non-crystalline Zr0.47W0.28Si0.25O2.28 by ML-r2SCAN+rVV10 (remark: a learned potential made the glass) => density 4.81 g/cm³